These calculated values have been blurred a little, so none is exact

Q: What does approximate HSE06 give for a vacancy left by a missing Si atom directly beside the B-on-C substitution in 4H-SiC (P63mc) (remark: B_C–v_Si(0) can rearrange into a lower defect; B_C–v_Si can rearrange into a lower defect; v_Si can rearrange into a lower defect)?
A: The binding energy in the neutral charge state is 1.82 eV.

Q: What does approximate HSE06 give for Zn on In's site next to a vacancy of In in ZB InP (remark: Zn_In–v_In(0) can rearrange into a lower defect; the host may rearrange around Zn_In–v_In(0); Zn_In–v_In can rearrange into a lower defect; v_In(0) can rearrange into a lower defect; the host may rearrange around v_In(0); v_In can rearrange into a lower defect)?
A: The binding energy (positive if they attract) (between neutral defects) is 2.24 eV.

Q: What does approximate HSE06 give for interstitial H beside substitutional Ga on the Si sublattice in silicon?
A: The pair binding energy for a Fermi level at the conduction band's bottom is 0.29 eV.

Task: estimate the approximate HSE06 result for the Al_Hf-Mg_Hf pair in ferroelectric orthorhombic HfO2 (remark: the host may rearrange around Al_Hf–Mg_Hf(-1); the host may rearrange around Mg_Hf(0)).
Answer: binding energy (positive if they attract) (Al_Hf(-1) + Mg_Hf(0) → Al_Hf–Mg_Hf(-1)) 1 eV

Q: What does approximate HSE06 give for the Si vacancy beside the N vacancy in orthorhombic Si2N2O (remark: v_N–v_Si can rearrange into a lower defect; v_N can rearrange into a lower defect; v_Si can rearrange into a lower defect)?
A: The pair binding energy (v_N(+1) + v_Si(0) → v_N–v_Si(+1)) is 2.28 eV.

Q: What does approximate HSE06 give for Ca substituting for Ga and a single Be interstitial on neighbouring sites in wurtzite GaN (P63mc)?
A: The binding energy, neutral complex from neutral partners is 4.44 eV.

Task: estimate the approximate HSE06 result for the Mg_Sc-Si_Sc complex in bixbyite Sc2O3.
Answer: fixed-charge binding energy (q = -2) -0.14 eV

Q: What does approximate HSE06 give for the Y-on-Zr substitution and the F interstitial on neighbouring sites in monoclinic ZrO2 (remark: Y_Zr–F_i(0) can rearrange into a lower defect; the host may rearrange around Y_Zr–F_i(0); Y_Zr–F_i can rearrange into a lower defect; the host may rearrange around F_i(0); F_i can rearrange into a lower defect)?
A: The binding energy of the neutral pair is 2.28 eV.

Task: estimate the approximate HSE06 result for a single N atom replacing O in the first coordination shell of the V_O defect in hafnon, HfSiO4 (remark: the host may rearrange around N_O–v_O(+6); N_O–v_O(+6) may not be converged).
Answer: binding energy for N_O(+4) + v_O(+2) → N_O–v_O(+6) -0.91 eV

Task: estimate the approximate HSE06 result for the nearest-neighbour pair of the N_O substitutional defect and substitutional Ga on the Mg site in rock-salt MgO.
Answer: reaction energy gain for Ga_Mg(-1) + N_O(-1) → Ga_Mg–N_O(-2) -0.3 eV

Q: What does approximate HSE06 give for a complex of an extra Li atom between lattice sites and a single Sn atom replacing Si at nearest-neighbour separation in alpha-quartz SiO2?
A: The pair binding energy for a Fermi level at mid-gap is 0.03 eV.

Task: estimate the approximate HSE06 result for Re on W's site next to a vacancy of W in tungstenite (WS2) (P63/mmc) (remark: Re_W–v_W(-3) may not be converged; the donor level of Re_W is probably too deep; v_W(-3) may not be converged).
Answer: binding energy for E_F pinned at the conduction band's bottom 1.43 eV

Q: What does approximate HSE06 give for Sn in place of one In atom next to a vacant Ga site in crystalline InGaZnO4, with Ga and Zn ordered in rows (remark: v_Ga(-2) can rearrange into a lower defect; v_Ga can rearrange into a lower defect)?
A: The binding energy of the -1 complex is 0.75 eV.

Q: What does approximate HSE06 give for one Al atom in place of a host Si atom and one P atom in place of a host Si atom side by side in ZrSiO4 (I41/amd)?
A: The binding energy (positive if they attract) (Al_Si(0) + P_Si(+1) → Al_Si–P_Si(+1)) is -0.28 eV.

Task: estimate the approximate HSE06 result for one F atom in place of a host S atom and a vacancy left by a missing S atom side by side in bulk 2H-MoS2.
Answer: binding energy (Fermi level at the conduction band's bottom) 0.31 eV

Task: estimate the approximate HSE06 result for Te replacing a Sb atom next to a missing Ga atom in zinc-blende GaSb.
Answer: neutral complex dissociation energy 1.37 eV

Task: estimate the approximate HSE06 result for Ga on Al's site next to Ga on Al's site in α-Al2O3 (remark: some electrons of Ga_Al–Ga_Al(-2) may be the host's own; some electrons of Ga_Al(-2) may be the host's own).
Answer: complex binding energy with E_F at the conduction band's bottom -0.99 eV

Task: estimate the approximate HSE06 result for a vacancy of Al next to interstitial H in zinc-blende AlAs (remark: v_Al–H_i can rearrange into a lower defect; v_Al can rearrange into a lower defect).
Answer: energy lowering upon pairing, v_Al(0) + H_i(+1) → v_Al–H_i(+1) 1.48 eV

Q: What does approximate HSE06 give for Zn on Ga's site next to interstitial H in β-Ga2O3?
A: The association energy for Zn_Ga(0) + H_i(+1) → Zn_Ga–H_i(+1) is 0.36 eV.

Task: estimate the approximate HSE06 result for the La_Zr-Y_Hf pair in HfZrO4 (Pc) (an ordered alloy) (remark: the host may rearrange around La_Zr–Y_Hf(+1); the host may rearrange around La_Zr(+1)).
Answer: binding energy (positive if they attract) (La_Zr(+1) + Y_Hf(0) → La_Zr–Y_Hf(+1)) 0.91 eV

Q: What does approximate HSE06 give for the Na_Ca-Na_Ca complex in fluorite CaF2?
A: The binding energy in the neutral charge state is 0.3 eV.

Task: estimate the approximate HSE06 result for a Sb_Ge substitution beside As on the Ge site in rutile GeO2.
Answer: binding energy (positive if they attract) (As_Ge(-1) + Sb_Ge(+1) → As_Ge–Sb_Ge(0)) 0.53 eV

Q: What does approximate HSE06 give for substitutional boron on the silicon sublattice beside boron replacing a silicon atom in beta-Si3N4 (P63/m)?
A: The pair binding energy (B_Si(-1) + B_Si(0) → B_Si–B_Si(-1)) is 0.4 eV.

Task: estimate the approximate HSE06 result for the Ge_Al-V_Al complex in wurtzite AlN (remark: v_Al can rearrange into a lower defect).
Answer: binding energy of the complex formed via Ge_Al(+1) + v_Al(-2) → Ge_Al–v_Al(-1) 1.25 eV

Q: What does approximate HSE06 give for a complex of silicon in place of one boron atom and a vacant boron site in hexagonal BN (remark: v_B can rearrange into a lower defect)?
A: The defect-pair binding energy for Si_B(0) + v_B(-2) → Si_B–v_B(-2) is 2.42 eV.

Q: What does approximate HSE06 give for Zn in place of one Ga atom next to a V_In vacancy in CuAu-I ordered InGaAs2 (P-4m2) (an ordered alloy) (remark: Zn_Ga–v_In(0) can rearrange into a lower defect; the host may rearrange around Zn_Ga–v_In(0); v_In can rearrange into a lower defect)?
A: The reaction energy gain for Zn_Ga(-1) + v_In(0) + h⁺ → Zn_Ga–v_In(0) is 0.73 eV.

Task: estimate the approximate HSE06 result for a complex of As on the Ga site and an extra, interstitial H atom in zinc-blende GaAs (F-43m).
Answer: binding energy, neutral complex from neutral partners 1.99 eV

Q: What does approximate HSE06 give for the Cd_Ga-S_P complex in zinc-blende GaP?
A: The binding energy (positive if they attract) (Fermi level at the valence band's top) is 0.98 eV.

Task: estimate the approximate HSE06 result for substitutional silicon on the lanthanum sublattice next to yttrium at a lanthanum site in hexagonal La2O3.
Answer: binding energy for Si_La(+1) + Y_La(0) → Si_La–Y_La(+1) 0.05 eV

Task: estimate the approximate HSE06 result for the nearest-neighbour pair of the F_O substitutional defect and the In monovacancy in bixbyite In2O3.
Answer: complex binding energy with E_F at the conduction band's bottom 1.54 eV